Values estimated by a neural network for real and hypothetical materials (not first-principles results):

CaMgTc2O2 in P3m1 was studied in ML-r2SCAN, where its density of states at the Fermi level equals 0.32 per eV per atom.

HfIrZn2 in Cmcm was studied in ML-r2SCAN, where its density of states at the Fermi level equals 0.40 per eV per atom.